- RbCd₅Cl₁₁ (2L): ML-r2SCAN+rVV10 (remark: this method failed a lab check) work of separation 0.258 J/m²